Estimated by a model fitted to DFT

ML-predicted HSE06 gives Cd on Ce's site next to a vacancy of O in ceria (CeO2) (remark: shallow levels aren't counted) a +2/+1 level relative to the VBM of 0.73 eV.
ML-estimated HSE06 gives a single Mo atom replacing Hf paired with the Na_Hf substitutional defect at nearest-neighbour distance in monoclinic HfO2 an energy lowering upon pairing, Mo_Hf(+1) + Na_Hf(-3) → Mo_Hf–Na_Hf(-2) of 0.96 eV.
estimated r2SCAN gives the Y_Ti–V_Ti complex carrying total charge -5 in TiO2 (rutile) a rate-limiting migration barrier of 1.98 eV.
ML-predicted HSE06 gives the first-neighbour pair formed by substitutional Ta on the Ge site and an extra F atom between lattice sites in rutile GeO2 [P42/mnm] (remark: shallow levels aren't counted) a ε(+1/0) above the valence band maximum of 0.65 eV.
ML-predicted HSE06 predicts that the 1NN complex of Ti substituting for Si with one Pd atom in place of a host Si atom in 4H-SiC has a binding energy for Pd_Si(+1) + Ti_Si(0) → Pd_Si–Ti_Si(+1) of 0.08 eV.
ML-predicted HSE06 predicts that the 1NN complex of one O atom in place of a host N atom with an interstitial Cu atom in wurtzite GaN [P63mc] has a complex binding energy with E_F at mid-gap of -0.47 eV.
estimated HSE06 predicts that a complex of germanium at a zirconium site and a vacant oxygen site in HfZrO4 [Pc] (an ordered alloy) (remark: shallow levels aren't counted) has a ε(+2/0) referenced to the valence band edge of 3.42 eV.
estimated r2SCAN predicts that interstitially diffusing Zr carrying total charge +4 in YF3 [Pnma] (orthorhombic) has an activation energy for migration of 2.34 eV.
estimated HSE06 predicts that H at an interstitial site and Cd occupying one Zr site on neighbouring sites in monoclinic ZrO2 has a stabilization energy of the pair in Cd_Zr(0) + H_i(+1) → Cd_Zr–H_i(+1) of 0.48 eV.
estimated HSE06 gives the Ca_Y-Cu_i pair in bixbyite Y2O3 a binding energy (positive if they attract) (Ca_Y(-1) + Cu_i(+2) → Ca_Y–Cu_i(+1)) of 0.89 eV.
ML-predicted HSE06 predicts that one Mn atom in place of a host Al atom immediately neighbouring the Be_Al substitutional defect in theta-Al2O3 has a binding energy with pair and constituents neutral of 1.45 eV.
estimated HSE06 gives Ge on Si's site next to K on Si's site in alpha-quartz SiO2 [P3221] an energy lowering upon pairing, Ge_Si(0) + K_Si(+1) + h⁺ → Ge_Si–K_Si(+2) of 0.49 eV.
estimated HSE06 gives Al replacing a Ca atom next to a N_i interstitial in cubic CaF2 (remark: shallow levels aren't counted) a (+2/+1) level measured from the valence band maximum of 3.26 eV.
ML-estimated HSE06 gives S at a site normally held by Si and an extra Co atom between lattice sites side by side in diamond cubic Si [Fd-3m] a binding energy (positive if they attract) (S_Si(0) + Co_i(0) → S_Si–Co_i(0)) of 0.98 eV.
ML-predicted HSE06 gives a Mo atom occupying a W site beside F at a S site in 2H-WS2 [P63/mmc] (remark: shallow levels aren't counted) a transition level above valence band (+1/0) of 0.6 eV.
surrogate HSE06 predicts that interstitial Co next to interstitial Mn in cubic diamond (C) (remark: shallow levels aren't counted) has a transition level above valence band (+3/+2) of 0.59 eV.
ML-HSE06 predicts that carbon in place of one nitrogen atom next to iron substituting for aluminum in wurtzite AlN [P63mc] (remark: shallow levels aren't counted) has a CBM-referenced depth of ε(+1/0) of 4.9 eV.
ML-predicted HSE06 gives one Hf atom in place of a host Ga atom and a single Cl atom replacing P on neighbouring sites in zinc-blende GaP [F-43m] (remark: shallow levels aren't counted) a location of ε(+2/+1) above the valence band edge of 0.98 eV.
surrogate HSE06 predicts that the 1NN complex of one Mn atom in place of a host Sn atom with In on the Sn sublattice in rutile SnO2 [P42/mnm] has a binding energy of the pair in charge state -1 of 0.15 eV.
ML-estimated HSE06 predicts that Ga on the Ti sublattice directly beside the La_Sr substitutional defect in tetragonal SrTiO3 has an energy released by the reaction Ga_Ti(+1) + La_Sr(+1) → Ga_Ti–La_Sr(+2) of -0.05 eV.
ML-predicted HSE06 gives Re on Mg's site next to Zn on Mg's site in rock-salt MgO (remark: shallow levels aren't counted) a ε(0/-1) referenced to the valence band edge of 5.73 eV.
ML-predicted r2SCAN predicts that substitutional Zn on the C sublattice diffusing with a C vacancy in TiC (rock-salt) has an activation energy for migration of 4.77 eV.
surrogate HSE06 predicts that one Mo atom in place of a host Ga atom with substitutional F on the As site as its nearest neighbour in zinc-blende GaAs [F-43m] has a fixed-charge binding energy (q = -1) of 1.24 eV.
estimated HSE06 predicts that the first-neighbour pair formed by F at an interstitial site and a single Zr atom replacing Ga in β-Ga2O3 has a binding energy with the Fermi level at mid-gap of 1.01 eV.